formula	space group	system	functional	remark	result
InSb (110) (F-43m) covered by W5Si3 (101) (I4/mcm)	-	-	ML-r2SCAN+rVV10 with HSE06 band edges	this method failed a lab check	n-type barrier height -0.24 eV
ZrGa2Ba3O8	P-3m1, trigonal	(11-22)-oriented surface, from the bulk band edges	ML-DFT (r2SCAN)	-	VBM depth below vacuum 4.72 eV
Cmcm ZrSi2(010) on Pbcn CaNb2O6(010)	-	-	ML-r2SCAN+rVV10 with HSE06 band edges	this method failed a lab check	n-type barrier height 0.81 eV
InP0.6875As0.3125/AlSb0.25As0.75 heterojunction on a (001) In0.125Al0.875Sb substrate	-	-	ML-HSE06 + SOC	this method failed a lab check	valence band discontinuity ΔE_v (positive if higher in InAs0.3125P0.6875) -0.13 eV
carbon (C)	P6_3/mmc, hexagonal	dilute-limit Fe incorporation	ML-r2SCAN+rVV10	-	solution enthalpy referenced to the pure solute element 5.31 eV
TaZr3C2	R-3m	(10-17) surface	ML-DFT (r2SCAN)	-	specific surface energy 2.08 J m-2
Rh2TmP2	I4/mmm, tetragonal	neutral Tm vacancy, Tm-rich	ML-DFT (r2SCAN)	-	formation energy E_f 3.28 eV
CeAl2Cs2Te6	C2/m, monoclinic	-	ML-r2SCAN+rVV10	-	estimated bandgap 0.69 eV
barium fluorogermanate (BaGeF6)	R-3, rhombohedral	-	ML-DFT (r2SCAN)	-	electron effective mass m* 0.60 m0
CoMnCrSi	F-43m, cubic	-	ML-DFT (r2SCAN)	-	shear elastic modulus 128 GPa
CuSbS2 (100) (Pnma) on top of Y3TaO7 (100) (C222_1)	-	-	ML-r2SCAN+rVV10 with HSE06 band edges	-	valence band discontinuity ΔE_v (positive if higher in CuSbS2) 2.20 eV
YScO3/BaTiO3 on Ba0.5Sr0.5Sn0.25Ge0.75O3(001)	-	-	an ML model of a dielectric-dependent hybrid + SOC	this method failed a lab check	valence band discontinuity ΔE_v (positive if higher in YScO3) -0.22 eV
non-crystalline gallium yttrium oxynitride (Ga0.68Y0.32O0.6N0.6)	-	-	ML-r2SCAN with HSE06's shift	a learned potential made the glass; this method failed a lab check	estimated Tauc gap energy E_T 3.03 eV
MnRb2Te3	Cmcm, orthorhombic	-	ML-DFT (r2SCAN)	-	estimated bandgap 0.00 eV
a-Co0.67Ta0.22Ni0.11	-	-	ML-DFT (r2SCAN)	a learned potential made the glass	density ρ 11.61 g/cc
TiFe2Ba3O9	P-3m1, trigonal	neutral O vacancy, O-rich	ML-DFT (r2SCAN)	-	formation energy E_f 0.31 eV
amorphous Er0.5Dy0.5O1.29N0.14/GaN stack	-	-	ML-r2SCAN with hybrid band edges	a learned potential made the glass; this method failed a lab check; 4f levels left out	conduction band discontinuity (barrier for electrons) 1.27 eV
YNbO4	C2/c	(11-1) surface, from the bulk band edges	ML-DFT (r2SCAN)	-	VBM depth below vacuum 5.82 eV
Cu2NiSc2	Immm, orthorhombic	-	ML-DFT (r2SCAN)	-	bulk elastic modulus 109 GPa
Pt4Ti3	R-3, rhombohedral	neutral Pt vacancy, Pt-rich	ML-DFT (r2SCAN)	-	formation energy E_f 1.92 eV
Zr2HfN3	P-3m1, trigonal	-	ML-DFT (r2SCAN)	-	shear elastic modulus 164 GPa
SnCo4Mn2P	P4/mmm, tetragonal	(113)-oriented surface	ML-DFT (r2SCAN)	-	specific surface energy 1.97 J m-2
LiGe	Cmcm, orthorhombic	-	ML-DFT-PBEsol	-	estimated bandgap 0.00 eV
P42/nmc HfO2(100) on Pnma SrV2O6(001)	-	-	ML-r2SCAN+rVV10	this method failed a lab check	separation work 1.38 J m-2